cesium potassium iridium bromide Cs2KIrBr6 in Fm-3m, #225; ML-r2SCAN+SOC; spin-splitting coefficient α for conduction electrons: 0.000 eV Å
Na3La3Be2H24Ru4 in I-42d, #122; ML-r2SCAN+SOC; spin-splitting coefficient α for conduction electrons: 0.077 eV Å
SrMg8Cd3S12 in P1; ML-r2SCAN+SOC; spin-splitting coefficient α for conduction electrons: 0.059 eV Å
Al4In3SbSe16 in C2/c, #15; ML-r2SCAN+SOC; spin-splitting coefficient α for conduction electrons: 0.000 eV Å
Cd4AlPTe4 in Cm; ML-r2SCAN+SOC; spin-splitting coefficient α for conduction electrons: 0.170 eV Å
RbLu(SeO4)2 in R-3; ML-r2SCAN+SOC; spin-splitting coefficient α for conduction electrons: 0.000 eV Å
C16H10RuN4O2 in P-1, #2; ML-r2SCAN+SOC; spin-splitting coefficient α for conduction electrons: 0.000 eV Å
NaSnSbTe3 in P21/m, #11; ML-r2SCAN+SOC; spin-splitting coefficient α for conduction electrons: 0.000 eV Å
HfCdSi2O7 in P1, #1; ML-r2SCAN+SOC; spin-splitting coefficient α for conduction electrons: 0.055 eV Å
Na2PdRh2Se6 in Imm2; ML-r2SCAN+SOC; spin-splitting coefficient α for conduction electrons: 0.122 eV Å
C12H20N12Na2BaO18 in P-1; ML-r2SCAN+SOC; spin-splitting coefficient α for conduction electrons: 0.000 eV Å
rubidium magnesium antimonide RbMgSb in P4/nmm, #129; ML-r2SCAN+SOC; spin-splitting coefficient α for conduction electrons: 0.000 eV Å
Au14H16Cl3CsO2 in P-1, #2; ML-r2SCAN+SOC; spin-splitting coefficient α for conduction electrons: 0.000 eV Å
Ba2Hf2Ge3O12 in P212121; ML-r2SCAN+SOC; spin-splitting coefficient α for conduction electrons: 0.066 eV Å
LiBe2BO4 in Pnma, #62; ML-r2SCAN+SOC; spin-splitting coefficient α for conduction electrons: 0.000 eV Å
potassium lithium titanium selenide KLiTiSe3 in C2/c, #15; ML-r2SCAN+SOC; spin-splitting coefficient α for conduction electrons: 0.000 eV Å
Rb2SiTe3O12 in R-3m; ML-r2SCAN+SOC; spin-splitting coefficient α for conduction electrons: 0.000 eV Å
barium strontium aluminum antimonide Ba2SrAl2Sb4 in C2/m, #12; ML-r2SCAN+SOC; spin-splitting coefficient α for conduction electrons: 0.000 eV Å
SiGe7H8N8O8 in C2/c, #15; ML-r2SCAN+SOC; spin-splitting coefficient α for conduction electrons: 0.000 eV Å
SrY2O4 in P21/c; ML-r2SCAN+SOC; spin-splitting coefficient α for conduction electrons: 0.000 eV Å
Zn5(PO4)3F in P2/c, #13; ML-r2SCAN+SOC; spin-splitting coefficient α for conduction electrons: 0.000 eV Å
K2La4NbSbO12 in C2/m, #12; ML-r2SCAN+SOC; spin-splitting coefficient α for conduction electrons: 0.000 eV Å
Ba2ThPoO6 in R-3, #148; ML-r2SCAN+SOC; spin-splitting coefficient α for conduction electrons: 0.000 eV Å
BiInS3O12 in C2/c, #15; ML-r2SCAN+SOC; spin-splitting coefficient α for conduction electrons: 0.000 eV Å